# Properties predicted by machine learning (not calculations)

Crystal	Symmetry	Method	Spin-orbit-corrected cohesive energy E_coh [eV/atom]
Cu2GeZr	Cmcm	ML-r2SCAN	4.68